# Learned estimates of DFT results for materials that may not exist

With ML-r²SCAN with HSE06's shift, we obtain for glassy SiYON (32.9 at.% Si, 7.7 at.% Y, 23.8 at.% O and 35.7 at.% N) (remark: a learned potential made the glass; this method failed a lab check) an estimated Tauc gap energy ET of 4.6 eV.